# Learned estimates of DFT results for real and hypothetical materials

Calculations on AgGaGeSe4 [I-4] with ML-r2SCAN + SOC yield a conduction spin splitting of 0.0 meV. Calculations on triclinic C₁₄H₁₂BrN₅O₂ [P1̄, No. 2] with ML-r2SCAN + SOC yield a conduction spin splitting of 0.0 meV. With ML-r2SCAN + SOC, we obtain for rhombohedral Ca1 Na1 O9 P3 [R3, No. 146] a conduction spin splitting of 0.0 meV. Calculations on triclinic C₁₈H₂₄Tl₂O₈Cr₂ [P1̄, No. 2] with ML-r2SCAN + SOC yield a conduction spin splitting of 0.0 meV. With ML-r2SCAN + SOC, we obtain for tetragonal Ge1 K2 O6 U1 [P4₂/m, No. 84] a conduction spin splitting of 0.0 meV. With ML-r2SCAN + SOC, we obtain for Sr2UO2(PO4)2 [I-4] a conduction spin splitting of 6.1 meV. Calculations on triclinic C₈H₈ClN₃O₂S [P1̄, No. 2] with ML-r2SCAN + SOC yield a conduction spin splitting of 0.0 meV. With ML-r2SCAN + SOC, we obtain for triclinic Ag1 B1 F6 Pd1 [P1, No. 1] a conduction spin splitting of 5.1 meV. Calculations on C9H4S4 [C2/c] with ML-r2SCAN + SOC yield a conduction spin splitting of 0.0 meV. With ML-r2SCAN + SOC, we obtain for TiTlAgPdF8 [P1] a conduction spin splitting of 10.3 meV. With ML-r2SCAN + SOC, we obtain for C2H10MnN8O4 [P21/c] a conduction spin splitting of 0.0 meV. With ML-r2SCAN + SOC, we obtain for triclinic S1 Sc4 Se7 [P1, No. 1] a conduction spin splitting of 0.1 meV. Calculations on Fr2TlLuBr6 [Fm-3m] with ML-r2SCAN + SOC yield a conduction spin splitting of 0.0 meV. Calculations on FrTa(PO4)2 [Immm] with ML-r2SCAN + SOC yield a conduction spin splitting of 0.0 meV. Calculations on monoclinic Cs2 Pd1 S8 Se4 Si5 [P2₁, No. 4] with ML-r2SCAN + SOC yield a conduction spin splitting of 1.8 meV. Calculations on triclinic C₁₆H₁₃N₃O₅S [P1̄, No. 2] with ML-r2SCAN + SOC yield a conduction spin splitting of 0.0 meV. Calculations on monoclinic Al10 O16 Zn1 [Cm, No. 8] with ML-r2SCAN + SOC yield a conduction spin splitting of 0.0 meV. With ML-r2SCAN + SOC, we obtain for orthorhombic Cl1 Cs1 Na2 Te1 [Cmcm, No. 63] a conduction spin splitting of 0.0 meV. With ML-r2SCAN + SOC, we obtain for K3ScSb2O6 [P-3m1] a conduction spin splitting of 0.0 meV. With ML-r2SCAN + SOC, we obtain for triclinic Cu2 O14 P4 Sr1 [P1̄, No. 2] a conduction spin splitting of 0.0 meV. With ML-r2SCAN + SOC, we obtain for triclinic Au2 Ge1 Si1 Te4 [P1, No. 1] a conduction spin splitting of 40.9 meV. Calculations on tetragonal Cl1 F9 Fr3 Sc1 [P4₂/mnm, No. 136] with ML-r2SCAN + SOC yield a conduction spin splitting of 0.0 meV. Calculations on rhombohedral In1 O6 Rh1 Sr3 [R3̄c, No. 167] with ML-r2SCAN + SOC yield a conduction spin splitting of 0.0 meV. With ML-r2SCAN + SOC, we obtain for Zn2W3O8 [P63mc] a conduction spin splitting of 15.6 meV.